Machine-learning estimates, not calculations

1. film of Pd(100) on Au(110): ML-predicted r²SCAN+rVV10 work of separation 2.81 J/m²